Within ML-HSE06 + spin-orbit coupling, the In0.375Ga0.625As0.0625Sb0.9375/InAsP (P content 18.75%) heterojunction, strained to GaSb (001) (remark: this method failed a lab check) is found to have a conduction-band offset (InAs0.8125P0.1875 minus In0.375Ga0.625As0.0625Sb0.9375) of -0.61 eV.